None of the values below was calculated or measured; each is a machine-learned estimate of what the named method would yield. Some random noise has been added.

Turning to Au at an interstitial site and Be occupying one Si site in adjacent positions in the SiGe (F-43m) lattice, the surrogate HSE06 binding energy (drop in energy from two distant neutral defects to one neutral pair) amounts to about 1.6 eV.
For the first-neighbour pair formed by Li substituting for Ge and a single Na interstitial in SiGe (F-43m), we find the surrogate HSE06 pair binding energy (neutral charge states, negative if unbound) to be 2.1 eV.
The short answer is that the surrogate HSE06 defect binding energy (pair and separate parts all uncharged, positive means bound) for the first-neighbour pair formed by F on the Se sublattice and a single Au adatom in monolayer MoSe2 is 1.3 eV.
Property: interface segregation energy (lowest-energy interface site minus semiconductor bulk site); system: the W_i defect at the interface that Si(110) forms with Ca (remark: an idealized interface); surrogate r2SCAN value: about -2.3 eV.
Within surrogate HSE06, the binding energy for the Cu interstitial and the Nb interstitial side by side in GeO2 (P3121) (remark: all defects neutral) comes to 0.6 eV.
In the case of the 1NN complex of S at a site normally held by O with an extra O atom between lattice sites in β-Ga2O3, the pairing energy (isolated neutral defects minus neutral pair, positive if bound) from surrogate HSE06 is 0.6 eV.
The surrogate r2SCAN functional places the relaxed separation work for the La(111)-on-TiN(001) (rock salt structure) interface carrying 9.5e14 atoms/cm² of C (remark: not checked against measurements) at 0.01 J/m2.
Based on surrogate r2SCAN+rVV10, the work of separation (relaxed, with the impurity staying on whichever surface gives the lower energy) for the Sr(111)/Ta2C(01-11) (anti-CdI2 structure) boundary decorated with O at 1.67 monolayer coverage (remark: this method has passed no lab check, and failed one on pairs that react) is estimated at about 2.33 J/m2.
